Surrogate-model predictions

tetragonal FePt (001)/α-Li₃N (112̄0) by surrogate r²SCAN+rVV10 (remark: this method failed a lab check: work of separation) → work of separation W_sep 2.6 J/m^2
P-3m1 Sb2Te(0001) on Pmn21 Cu2MgSiS4(010) by surrogate r²SCAN+rVV10 (remark: this method failed a lab check: work of separation) → work of separation W_sep 0.3 J/m^2
cubic TbHg (111)/bcc Ta (111) by surrogate r²SCAN+rVV10 → work of separation W_sep 3.2 J/m^2
V (110) coating on Ta₂B (101) (CuAl2 structure) by surrogate r²SCAN+rVV10 (remark: this method has passed no lab check, and failed one on pairs that react) → work of separation W_sep 5.1 J/m^2
tetragonal YB₄ (100)/AlB2-type ThNi₂ (0001) by surrogate r²SCAN+rVV10 → work of separation W_sep 3.6 J/m^2
P21 HfZrO4(001) [ferroelectric hafnia (100)] on I41/a HfGeO4(001) by surrogate r²SCAN+rVV10 → work of separation W_sep 3.1 J/m^2
β-Ta₂N (101̄0)/hexagonal Nb₃Se₄ (101̄0) by surrogate r²SCAN+rVV10 → work of separation W_sep 2 J/m^2
orthorhombic Sr₃As₄ (110)/delafossite CuCrO₂ (11̄02) by surrogate r²SCAN+rVV10 → work of separation W_sep 1 J/m^2
cubic FeNi₃ (111)/tetragonal ZrSiSe (001) by surrogate r²SCAN+rVV10 → work of separation W_sep 1.6 J/m^2
Fm-3m HoAs(100) on Fm-3m Al(110) by surrogate r²SCAN+rVV10 → work of separation W_sep 1.3 J/m^2
cubic TaN (100)/tetragonal PdS (001) by surrogate r²SCAN+rVV10 (remark: this method failed a lab check: work of separation) → work of separation W_sep 2.2 J/m^2
Ca(001) on LiF(110) (rock salt structure) by surrogate r²SCAN+rVV10 (remark: this method failed a lab check: a work of adhesion's change between two substrates) → work of separation W_sep 0.6 J/m^2
I-43d Y2C3(100) on Cmcm LaRh(010) by surrogate r²SCAN+rVV10 → work of separation W_sep 1.4 J/m^2
fluorite-type NiSi₂ (110)/antifluorite Rh₂P (110) by surrogate r²SCAN+rVV10 → work of separation W_sep 3.5 J/m^2
Pm-3m SrHg(111) on Pnma SrZnO2(001) by surrogate r²SCAN+rVV10 (remark: this method failed a lab check: work of separation) → work of separation W_sep 1.3 J/m^2
bcc Nb (110)/hexagonal AuSn (0001) by surrogate r²SCAN+rVV10 → work of separation W_sep 3.3 J/m^2
1T'-MoTe₂ (001)/orthorhombic NiSi (011) by surrogate r²SCAN+rVV10 → work of separation W_sep 0.8 J/m^2
orthorhombic Sr₂Nb₂O₇ (010)/monoclinic Ba₂ZnO₃ (001) by surrogate r²SCAN+rVV10 → work of separation W_sep 0.7 J/m^2
trigonal PtSe₂ (0001)/bcc Na (111) by surrogate r²SCAN+rVV10 → work of separation W_sep 1 J/m^2
trigonal Si₃N₄ (101̄0)/tetragonal InGaP₂ (112) [zincblende (110)] by surrogate r²SCAN+rVV10 → work of separation W_sep 1.7 J/m^2
AlB2-type YSi₂ (101̄0)/orthorhombic La₃TaO₇ (001) by surrogate r²SCAN+rVV10 (remark: this method failed a lab check: work of separation) → work of separation W_sep 1.1 J/m^2
rhombohedral PdCoO₂ (011̄5)/L12 CuAu₃ (111) by surrogate r²SCAN+rVV10 → work of separation W_sep 2.1 J/m^2
trigonal Ag₂F (101̄0)/cubic Fe (110) by surrogate r²SCAN+rVV10 → work of separation W_sep 2.1 J/m^2
marcasite-type NiSb₂ (010)/tetragonal Zr₅Te₄ (110) by surrogate r²SCAN+rVV10 → work of separation W_sep 1 J/m^2
cubic YB₁₂ (111)/fcc Cu (111) by surrogate r²SCAN+rVV10 → work of separation W_sep 4 J/m^2
orthorhombic BaCO₃ (100)/trigonal MgBe₂N₂ (0001) by surrogate r²SCAN+rVV10 → work of separation W_sep 0.6 J/m^2
tetragonal BaNb₄O₆ (001)/cubic LaB₆ (111) by surrogate r²SCAN+rVV10 → work of separation W_sep 1 J/m^2
P-3m1 PtSe2(0001) on P4/mmm FeNi(101) by surrogate r²SCAN+rVV10 → work of separation W_sep 1.7 J/m^2
δ-Ni₂Si (001)/chalcopyrite MgGeAs₂ (001) by surrogate r²SCAN+rVV10 (remark: this method failed a lab check: work of separation) → work of separation W_sep 2.1 J/m^2
hexagonal Ta₂GaC (0001)/β′-NbRu (111) by surrogate r²SCAN+rVV10 → work of separation W_sep 5.2 J/m^2
loellingite FeAs₂ (010)/orthorhombic AlInN₂ (100) [wurtzite (11-20)] by surrogate r²SCAN+rVV10 → work of separation W_sep 1.6 J/m^2
body-centered tetragonal In (101)/tetragonal CoPt (001) by surrogate r²SCAN+rVV10 → work of separation W_sep 3 J/m^2